# ML estimates for known or invented materials

LiCrS₃ (Pnma, No. 62) was studied in ML-DFT (r2SCAN), where its elastic constant (C44) equals 23.8 GPa.
Within ML-DFT (r2SCAN), Ti4NbGe3 (I4/mcm) is found to have an elastic constant (C44) of 54.8 GPa.